Output of a DFT surrogate for real and hypothetical materials

With ML-r²SCAN, we obtain for ordered CuSe0.2S0.8 (C2/m, No. 12) an interband ε2 (0.5 eV) of 58.
Calculations on Sr3Ge3Si2 (P-62m, No. 189) with ML-r²SCAN yield an interband ε2 (0.5 eV) of 22.8.
Calculations on Sr2Rh3MgSn4 (P-4m2, No. 115) with ML-r2SCAN+rVV10 yield an interband ε2 (0.5 eV) of 80.
Calculations on BiHfS (C2/m, No. 12) with ML-r2SCAN+rVV10 yield an interband ε2 (0.5 eV) of 18.9.
With ML-r²SCAN, we obtain for BaSeAsF (P4/nmm) an interband ε2 (0.5 eV) of 3.21.
With ML-r²SCAN, we obtain for SrMg4Sn3 (P4/mmm, No. 123) an interband ε2 (0.5 eV) of 2.30.
Calculations on Ti2Cr17Si4Mo (P6_3mc, No. 186) with ML-r²SCAN yield an interband ε2 (0.5 eV) of 80.
With ML-r2SCAN+rVV10, we obtain for La4BiTe2O (P2/m, No. 10) an interband ε2 (0.5 eV) of 34.6.
Calculations on Ca2Ir3Ge4 (Cmce) with ML-r²SCAN yield an interband ε2 (0.5 eV) of 66.
Calculations on LaSr2Pt2 (I4/mmm) with ML-r²SCAN yield an interband ε2 (0.5 eV) of 42.0.
Calculations on YCaSi3 (Cmcm, No. 63) with ML-r²SCAN yield an interband ε2 (0.5 eV) of 56.
Calculations on NdCo4Ga (P6/mmm, No. 191) with ML-r²SCAN yield an interband ε2 (0.5 eV) of 81.
Calculations on Sr2MgIr4Ge3 (P-4m2, No. 115) with ML-r²SCAN yield an interband ε2 (0.5 eV) of 40.5.
With ML-r2SCAN+rVV10, we obtain for Ru3AuSe8 (C2/m) an interband ε2 (0.5 eV) of 27.0.
Calculations on La6Mg23S (Fm-3m, No. 225) with ML-r²SCAN yield an interband ε2 (0.5 eV) of 96.
With ML-r²SCAN, we obtain for YbPd3Al2 (P6/mmm, No. 191) an interband ε2 (0.5 eV) of 79.
Calculations on YMgSn (Pnma, No. 62) with ML-r²SCAN yield an interband ε2 (0.5 eV) of 38.8.
With ML-r²SCAN, we obtain for Ni5Pt6As (Immm, No. 71) an interband ε2 (0.5 eV) of 107.
Calculations on Ca2AgGe2 (I4_1/amd, No. 141) with ML-r²SCAN yield an interband ε2 (0.5 eV) of 13.9.
With ML-r2SCAN+rVV10, we obtain for BaPd2Ru2 (P21/m) an interband ε2 (0.5 eV) of 57.
With ML-r2SCAN+rVV10, we obtain for TaZr2 (C2/m) an interband ε2 (0.5 eV) of 102.
With ML-r²SCAN, we obtain for Mn4IrAu2Ga (R-3m, No. 166) an interband ε2 (0.5 eV) of 56.
Calculations on ScSnBi3Sb5S2 (Pmc21) with ML-r2SCAN+rVV10 yield an interband ε2 (0.5 eV) of 33.8.
Calculations on Ca2Pd6ZnAs (R-3m, No. 166) with ML-r²SCAN yield an interband ε2 (0.5 eV) of 45.3.
Calculations on ScAl3Ga2 (Cm) with ML-r²SCAN yield an interband ε2 (0.5 eV) of 98.
With ML-r2SCAN+rVV10, we obtain for Y4Bi2TeO (P-1, No. 2) an interband ε2 (0.5 eV) of 23.5.
Calculations on Sc2Pd4Ga3Sn (P-4m2, No. 115) with ML-r²SCAN yield an interband ε2 (0.5 eV) of 68.
With ML-r2SCAN+rVV10, we obtain for SrSn2Bi (P4/mmm, No. 123) an interband ε2 (0.5 eV) of 96.
Calculations on Mg6CdIn (Fmm2, No. 42) with ML-r²SCAN yield an interband ε2 (0.5 eV) of 136.
Calculations on IrTa3S6 (P6_322, No. 182) with ML-r²SCAN yield an interband ε2 (0.5 eV) of 23.4.
With ML-r²SCAN, we obtain for WFeRhNi (I-4m2) an interband ε2 (0.5 eV) of 43.0.
Calculations on Gd2CuC (Cmcm, No. 63) with ML-r²SCAN yield an interband ε2 (0.5 eV) of 24.7.